Estimated by a model fitted to DFT

When Te on O's site next to Zn on Y's site in bixbyite Y2O3 is calculated with ML-estimated HSE06 (remark: shallow levels aren't counted), the +1/-1 level, VBM-referenced is 2.15 eV.

We ran ML-estimated HSE06 on Cd substituting for Zr and a vacancy on the O sublattice on neighbouring sites in Hf0.5Zr0.5O2 in hafnia's polar orthorhombic form, with Hf and Zr in alternate (001) planes (remark: shallow levels aren't counted) and found that its position of the -2/-4 level above the VBM is 5.33 eV.

We ran ML-estimated HSE06 on carbon in place of one oxygen atom next to fluorine replacing an oxygen atom in quartz-type GeO2 (remark: shallow levels aren't counted) and found that its E(+4/+3) − E_VBM is 0.18 eV.

We ran estimated HSE06 on interstitial Co next to interstitial Ga in β-Ga2O3 (remark: shallow levels aren't counted) and found that its +4/+2 level relative to the VBM is 3.12 eV.

We ran estimated HSE06 on the O_i defect immediately neighbouring the Cl-on-O substitution in α-Al2O3 (remark: shallow levels aren't counted) and found that its thermodynamic charge transition level (+1/-1) from the valence band is 3.68 eV.

We ran surrogate HSE06 on Be on In's site next to Mg on In's site in bixbyite In2O3 (remark: shallow levels aren't counted) and found that its location of ε(-1/-2) above the valence band edge is 1.68 eV.

We ran surrogate HSE06 on a nearest-neighbor pair of a Na interstitial and Mg substituting for Zr in monoclinic ZrO2 (remark: shallow levels aren't counted) and found that its +1/-1 charge-state transition energy above the VBM is 1.09 eV.

When Ag occupying one Si site immediately neighbouring Cr at an interstitial site in silicon is calculated with ML-predicted HSE06 (remark: shallow levels aren't counted), the 0/-1 level relative to the VBM is 0.89 eV.

We ran ML-predicted HSE06 on substitutional Sn on the Ga site in the first coordination shell of one Cu atom in place of a host Ga atom in wurtzite GaN (remark: shallow levels aren't counted) and found that its 0/-1 thermodynamic level (from VBM) is 1.34 eV.

When the Na-on-Hf substitution and a single Al atom replacing Hf on neighbouring sites in o-HfO2 (Pca21) is calculated with ML-estimated HSE06 (remark: shallow levels aren't counted), the -1/-2 charge-state transition energy above the VBM is 1.34 eV.

We ran ML-predicted HSE06 on the C_S-Ga_Mo complex in bulk 2H-MoS2 (remark: shallow levels aren't counted) and found that its ε(-2/-3) referenced to the valence band edge is 1.29 eV.

When the nearest-neighbour pair of an interstitial H atom and a vacant Si site in alpha-quartz SiO2 is calculated with estimated HSE06 (remark: shallow levels aren't counted), the position of the +1/0 level above the VBM is 2.2 eV.

We ran surrogate HSE06 on B at a Ga site paired with substitutional Sr on the Ga sublattice in zinc-blende GaP (F-43m) (remark: shallow levels aren't counted) and found that its E(0/-1) − E_VBM is 0.45 eV.

We ran estimated HSE06 on Cd on W's site next to Re on W's site in bulk 2H-WS2 (remark: shallow levels aren't counted) and found that its transition level for -1/-2 relative to the VBM is 1.08 eV.

When the B_Zn-W_In complex in InGaZnO4 (P2/m) (an ordered alloy) is calculated with ML-estimated HSE06 (remark: shallow levels aren't counted), the transition level above valence band (+4/+3) is 1.87 eV.

We ran estimated HSE06 on interstitial C with the In-on-Al substitution as its nearest neighbour in 2H-AlN (remark: shallow levels aren't counted) and found that its ε(+1/0) referenced to the valence band edge is 2.39 eV.

When the Sc_Mg-Zn_Mg complex in B1 MgO is calculated with ML-predicted HSE06 (remark: shallow levels aren't counted), the (+1/0) level measured from the valence band maximum is 5.88 eV.

We ran ML-predicted HSE06 on Mn on Si's site next to interstitial vanadium (V, which isn't a vacancy) in HfSiO4 (I41/amd) (remark: shallow levels aren't counted) and found that its transition level above valence band (+4/+3) is 0.34 eV.

When the Mg_Ti-Si_Ti pair in tetragonal SrTiO3 (I4/mcm) is calculated with estimated HSE06 (remark: shallow levels aren't counted), the transition level above valence band (0/-2) is 0.83 eV.

When one Ni atom in an interstitial position directly beside Sb substituting for Sn in rutile SnO2 (P42/mnm) is calculated with estimated HSE06 (remark: shallow levels aren't counted), the transition level above valence band (+3/+2) is 1.48 eV.

When the O_C-Zn_C pair in diamond is calculated with ML-HSE06 (remark: shallow levels aren't counted), the position of the 0/-1 level above the VBM is 2.16 eV.

We ran ML-predicted HSE06 on the As_Ga-Sc_Ga pair in zinc-blende GaAs (remark: shallow levels aren't counted) and found that its +1/0 charge-state transition energy above the VBM is 0.79 eV.

When Sb on Ge's site next to interstitial K in diamond-cubic Ge (Fd-3m) is calculated with estimated HSE06 (remark: shallow levels aren't counted), the transition level above valence band (+2/0) is 0.66 eV.

When Hf on Sc's site next to interstitial Sc in bixbyite Sc2O3 is calculated with estimated HSE06 (remark: shallow levels aren't counted), the transition level above valence band (+2/+1) is 4.63 eV.

When Cl on C's site next to Sb on Si's site in 4H-SiC is calculated with ML-predicted HSE06 (remark: shallow levels aren't counted), the transition level above valence band (+1/0) is 2.44 eV.

We ran ML-HSE06 on the Fe_La-Zn_La pair in A-La2O3 (remark: shallow levels aren't counted) and found that its -1/-2 thermodynamic level (from VBM) is 2.85 eV.

When Zr replacing a B atom beside substitutional C on the B sublattice in c-BN is calculated with estimated HSE06 (remark: shallow levels aren't counted), the +1/0 level, VBM-referenced is 4.02 eV.

When the Nb_W-Ni_W complex in bulk 2H-WSe2 is calculated with estimated HSE06 (remark: shallow levels aren't counted), the transition level for -1/-2 relative to the VBM is 1 eV.

When Ga on O's site next to Li on Ti's site in anatase TiO2 is calculated with surrogate HSE06 (remark: shallow levels aren't counted), the ε(0/-2) − E_V is 3.32 eV.